* Pnma Ca2Si(100) on P4/nmm SrHCl(001): ML-r²SCAN+rVV10 with HSE06 band edges VBM of Ca2Si relative to SrHCl 4.57 eV
* bilayer TaTe2: ML-r²SCAN+rVV10 (remark: this method failed a lab check) interfacial work of separation 0.413 J/m2
* nickel iron telluride NiFe3Te6 (R3): ML-HSE predicted E_gap 0.00 eV
* B5Ni2 (R-3m), (11-20) surface: ML-r²SCAN surface energy per unit area 1.97 J/m2
* intermetallic Sc6CoW2 (P-62m): ML-r²SCAN predicted E_gap 0.00 eV
* cubic YMg(110)/cubic Na2Te(111) interface: ML-r²SCAN+rVV10 (remark: this method failed a lab check) separation work 0.46 J/m2
* Y3Al on a-HfO2, interfacial oxygen 7 nm⁻²: ML-r²SCAN (remark: a learned potential made the glass) unrelaxed work of separation 3.54 J/m2
* ThGeAl2 (Cmcm), (010) surface: ML-RPBE O adsorption energy (RPBE) -1.32 eV
* Ga6GeTe10 (C2), missing Ge atom (VGe), in the growth that favours it most: ML-r²SCAN+rVV10 with HSE06 band edges (remark: further charges may be stable) formation energy with the Fermi level at midgap 0.18 eV
* (001)-oriented VTeO4Cl surface (P21): ML-r²SCAN surface energy per unit area 0.15 J/m2
* bismuth niobium oxide BiNbO4 (I-4m2), (100)-oriented surface: ML-r²SCAN E_vac − E_VBM 6.49 eV
* (11-20)-oriented intermetallic Sr9LaMg22Al3 surface (P3m1): an ML model of the study of adsorption in HSE06 (starting from r²SCAN's structures) adsorption energy E_ads of OH calculated with the HSE06 hybrid functional -2.17 eV
* monoclinic Gd3BiO3(001)/cubic Na2S(111) stack: ML-r²SCAN+rVV10 with HSE06 band edges (remark: 4f levels left out) VBM of Gd3BiO3 relative to Na2S 3.80 eV
* La4Ni2Ag5 (P2/m), neutral Ni vacancy, Ni-rich: ML-r²SCAN formation energy E_f 0.52 eV
* ZrThSc3CN4 (P21/m), migration of the N vacancy, path: the easiest: ML-r²SCAN on a learned potential's paths migration barrier Em 3.01 eV
* a-Ge48As3Se40S9 (at.%): ML-r²SCAN+D3 (remark: a learned potential made the glass) formation energy per atom (ΔEf) -0.12 eV/atom
* 1L-BiOCl/W(100) interface: ML-r²SCAN+rVV10 unrelaxed work of separation W_sep 1.04 J/m2
* a-Al0.4Mg0.31Si0.17Zr0.12O1.18N0.21: ML-r²SCAN with HSE06's shift (remark: a learned potential made the glass; this method failed a lab check) predicted Tauc gap energy ET 4.74 eV
* interface between Ti3Ga and Si(111), with Li segregation: ML-r²SCAN with HSE06 band edges (remark: this method failed a lab check) φBn 0.27 eV
* intermetallic Sc6VCu (I4/mmm): ML-r²SCAN shear elastic modulus 35.8 GPa
* cubic TiRe(100)/cubic HfO2(111) interface: ML-r²SCAN+rVV10 (remark: this method failed a lab check) separation work 2.22 J/m2
* cubic HfC(100)/monoclinic Pt5Se4(001) interface: ML-r²SCAN+rVV10 (remark: this method failed a lab check) separation work 1.30 J/m2
* Ni9CoCr4Mn7Hf3 (P4mm): ML-r²SCAN plasma energy 2.61 eV
* lithium aluminum selenide LiAlSe2 (I-42d): ML-r²SCAN hole effective mass mp* 1.10 m₀